Calculated results with some random noise added

| compound | space group | case | functional | remark | result |
|---|---|---|---|---|---|
| baddeleyite-type hafnium oxide | - | Y_Hf–Sn_Hf | approximate DFT-HSE06 | - | (−/3−) defect level above the top of the valence band 4.78 eV |
| α-gallium nitride | - | Mn_Ga–F_N | approximate DFT-HSE06 | - | (2+/+) defect level above the top of the valence band 0.69 eV |
| diamond cubic silicon | No. 227 | N_Si–Ge_Si | approximate DFT-HSE06 | - | (0/−) defect level above the top of the valence band 1.38 eV |
| quartz (silica) | No. 154 | Liᵢ–Al_Si | approximate DFT-HSE06 | some electrons of Al_Si–Li_i(-2) may be the host's own | (0/2−) defect level above the top of the valence band 7.75 eV |